Machine-learning estimates for known or invented materials (not calculations).

MoO2 in R3m, neutral O vacancy, O-rich
functional: ML-r2SCAN+rVV10
defect formation energy: 4.43 eV

Bi8Se7 in P-3m1, neutral Se-site vacancy, selenium-rich environment
functional: ML-r2SCAN+rVV10
defect formation energy: 1.91 eV

Hg9Rh2 in Pbam, neutral Hg-site vacancy, mercury-rich environment
functional: ML-r²SCAN
defect formation energy: 0.40 eV

GeSiZr3 in C2/m, neutral Si-site vacancy, silicon-rich environment
functional: ML-r²SCAN
defect formation energy: 3.43 eV

OSn2Te3 in R-3m, neutral Sn-site vacancy, tin-rich environment
functional: ML-r2SCAN+rVV10
defect formation energy: 1.97 eV

Hf3Te2Ti in P4mm, neutral Hf-site vacancy, hafnium-rich environment
functional: ML-r²SCAN
defect formation energy: 1.76 eV

Sc4MnGa3 in R-3m, neutral Sc vacancy, Sc-rich
functional: ML-r²SCAN
defect formation energy: 1.33 eV

TbTaC2 in R-3m, neutral C vacancy, C-rich
functional: ML-r²SCAN
defect formation energy: 0.42 eV

N2OV6 in P-31m, neutral N-site vacancy, nitrogen-rich environment
functional: ML-r²SCAN
defect formation energy: 3.25 eV

CaSnTe2 in R-3m, neutral Te-site vacancy, tellurium-rich environment
functional: ML-r2SCAN+rVV10
defect formation energy: 3.15 eV

AlBa3N in C2/m, neutral N-site vacancy, nitrogen-rich environment
functional: ML-r²SCAN
defect formation energy: 1.76 eV

NbRu6Al5 in Cmmm, neutral Ru vacancy, Ru-rich
functional: ML-r²SCAN
defect formation energy: 1.92 eV

YAlSeO6 in P-31c, neutral Se vacancy, Se-rich
functional: ML-r2SCAN+U
defect formation energy: 9.85 eV

LaPd2Ti4 in R-3m, neutral Pd-site vacancy, palladium-rich environment
functional: ML-r²SCAN
defect formation energy: 3.01 eV

IrMn2S4 in P4122, neutral S-site vacancy, sulfur-rich environment
functional: ML-r2SCAN+rVV10
defect formation energy: 2.67 eV

CaH2 (calcium hydride) in Pbcn, neutral Ca-site vacancy, calcium-rich environment
functional: ML-r²SCAN
defect formation energy: 5.24 eV